Rough figures, taken from calculations and perturbed at random

* HfO2 (P21/c), S(i) in the -2 charge state, monoclinic: approximate r2SCAN (remark: r2SCAN's barrier changed by +0.62 eV from the smaller supercell to the larger, so it may not be converged in the cell's size; The r2SCAN search in 240 sites also met a path whose top is at only about 1.2 eV) migration enthalpy (within the (1 0 0) plane) 1.58 eV
* wurtzite GaN, C_N-V_N pair: approximate HSE06 binding energy (positive if they attract) (C_N(0) + v_N(+2) → C_N–v_N(+2)) 1.59 eV
* zinc-blende ZnS, substitutional Sn on the Zn sublattice diffusing with a Zn vacancy, q = 0: approximate r2SCAN migration barrier (in all three dimensions) 1.48 eV
* zinc-blende ZnSe, nearest-neighbor pair of a missing zinc atom and the selenium vacancy: approximate HSE06 transition level above valence band (+1/0) 0.32 eV